Estimated by a model fitted to DFT

Task: estimate the estimated r²SCAN result for Nb migration by the interstitial mechanism in SiC in P63mc (4H, charge 0).
Answer: migration barrier 2.33 eV